Surrogate-model predictions

| compound | symmetry | case | method | remark | result |
|---|---|---|---|---|---|
| zinc-blende InP | - | single Mn interstitial immediately neighbouring P occupying one In site | ML-estimated HSE06 | shallow levels aren't counted | +1/0 thermodynamic level (from VBM) 1.14 eV |
| In0.5Ga0.5As, with In and Ga in alternate (001) planes (the real alloy is mostly random) | - | F on As's site next to a vacancy of In | ML-predicted HSE06 | shallow levels aren't counted | charge transition level (+1/0) below the conduction band minimum 0.6 eV |
| rutile SnO2 | - | complex of a Nb_Sn substitution and Si in place of one Sn atom | ML-HSE06 | - | energy gain upon Nb_Sn(+1) + Si_Sn(+1) → Nb_Sn–Si_Sn(+2) -0.03 eV |
| 4H-SiC | P63mc | nearest-neighbour pair of the S_Si substitutional defect and S on the C sublattice | estimated HSE06 | - | binding energy for E_F pinned at the valence band's top -2.18 eV |
| HfZrO4 | Pc | single Ge atom replacing Zr and Si substituting for Hf on neighbouring sites, an ordered alloy | ML-estimated HSE06 | - | binding energy (positive if they attract) (Ge_Zr(-2) + Si_Hf(0) → Ge_Zr–Si_Hf(-2)) 0.62 eV |
| bixbyite Y2O3 | - | Cl on O's site next to F on O's site | estimated HSE06 | - | binding energy (positive if they attract) (Cl_O(0) + F_O(0) → Cl_O–F_O(0)) 0.62 eV |
| monoclinic HfO2 | P21/c | first-neighbour pair formed by Fe occupying one Hf site and the Al_Hf substitutional defect | surrogate HSE06 | - | energy gain upon Al_Hf(-1) + Fe_Hf(-2) → Al_Hf–Fe_Hf(-3) -0.18 eV |
| alpha-GaN | - | Si occupying one Ga site with an extra Li atom between lattice sites as its nearest neighbour | estimated HSE06 | - | binding energy (positive if they attract) (Si_Ga(+1) + Li_i(+1) → Si_Ga–Li_i(+2)) -0.5 eV |
| alpha-quartz GeO2 | P3121 | single H interstitial immediately neighbouring the N_i defect | surrogate HSE06 | shallow levels aren't counted | 0/-1 ionization level above the VBM 4.27 eV |
| monoclinic Ga2O3 | - | first-neighbour pair formed by the Mo-on-Ga substitution and W on the Ga sublattice | estimated HSE06 | - | binding energy evaluated at the host's own trapped hole's level -3.87 eV |
| h-BN | P63/mmc | Ag_B-Mg_B complex | ML-estimated HSE06 | shallow levels aren't counted | transition level above valence band (-2/-3) 4.24 eV |
| θ-Al2O3 | - | nearest-neighbour pair of the Fe_Al substitutional defect and Sc substituting for Al | surrogate HSE06 | shallow levels aren't counted | transition level above valence band (-1/-2) 6.4 eV |
| C | Fd-3m | single Ag atom replacing C immediately neighbouring the S_C substitutional defect | ML-estimated HSE06 | - | binding energy (attraction positive) for Ag_C(-1) + S_C(+1) → Ag_C–S_C(0) 5.05 eV |
| ZrSiO$_{4}$ | I4$_{1}$/amd, No. 141 | vanadium hopping between interstitial positions, zircon-type, q = +2 | ML-DFT-r2SCAN | - | migration barrier 0.98 eV |
| 2H-WS2 | P63/mmc | F occupying one S site directly beside C at a site normally held by S | ML-predicted HSE06 | shallow levels aren't counted | E(0/-1) − E_VBM 0.55 eV |
| HfSiO4 | I41/amd | nearest-neighbor pair of silicon replacing a hafnium atom and substitutional magnesium on the silicon sublattice | ML-HSE06 | shallow levels aren't counted | transition level below conduction band (+2/+1) 6.93 eV |